Estimates, from a fitted model

Columns: ML-estimated volume per atom [Å³ per atom]; ML-estimated incompressibility [GPa]; ML-estimated highest optical phonon frequency [cm⁻¹]
Mn2H4CuO2F8 10.6 29 2100
PdH8Cl4O4 12.9 15 2800
SmMn3AlCu3 16.0 80 300
Fe3ReO7 (Cmcm) 11.0 150 820
Na2La2BeAs4O15 13.4 75 980
Na3Ag3Co2F12 (Ia-3d) 13.2 54 570
C4H6Br2F2OV (P-1) 13.2 12 3200
LuBi2S4Br (P4/mmm) 24 45 290
La3MgGaS7 (P63) 23 60 420
ZnSb2F12 13.6 24 720
Ag2H10C5N4O2 10.1 16 3200
Li2H16C12S4O7 10.8 14 3000
Cs2LaAgF6 20 41 450
Rb2MgPt2Si2 26 39 480
RbV2I3O13 15.6 32 960
CdAsH5N2C4O4 11.5 17 2900
TiH9NI4O7 15.2 18 3200
SnHg6Sb4F6 22 42 300
Ca7B3O9Cl5 16.6 61 1400
NaEuTiP2H4O7 11.5 51 2200
LiFe(IO3)4 (P-1) 14.1 47 850
MgN2O6 12.0 28 1600
Ag2HfF2(SeO3)2 14.1 48 830
Na5TlGeSe6Pt 25 26 290